Machine-learning estimates

At the ML-r2SCAN meta-GGA level, Mg6Pd5Si (Immm) shows a plasma frequency ωp of 5.6 eV.
According to ML-r²SCAN+rVV10, LiCu2Bi12Pb4 (R-3c) has a plasma frequency ωp of 3.5 eV.
At the ML-r2SCAN meta-GGA level, SnGaLa (#156) shows a plasma frequency ωp of 1.4 eV.
At the ML-r2SCAN meta-GGA level, Ga3RuAl2 (#123) shows a plasma frequency ωp of 5.9 eV.
At the ML-r2SCAN meta-GGA level, Nb4Si (P4/nbm) shows a plasma frequency ωp of 3.1 eV.
According to ML-r2SCAN meta-GGA, Ni2CoMo (#63) has a plasma frequency ωp of 2.6 eV.
According to ML-r2SCAN meta-GGA, Au2RhPtSn5Ag3 (#123) has a plasma frequency ωp of 5.6 eV.
At the ML-r2SCAN meta-GGA level, PdRu2Nb (#123) shows a plasma frequency ωp of 6.1 eV.
According to ML-r2SCAN meta-GGA, CoPdPa4 (R-3m) has a plasma frequency ωp of 3.1 eV.
According to ML-r2SCAN meta-GGA, Ir2ZrYSi4 (#38) has a plasma frequency ωp of 4.5 eV.
According to ML-r2SCAN meta-GGA, PrNdCuTe3 (P63mc) has a plasma frequency ωp of 2.4 eV.
At the ML-r2SCAN meta-GGA level, Sr2Ca6Ni (Fm-3m) shows a plasma frequency ωp of 2.9 eV.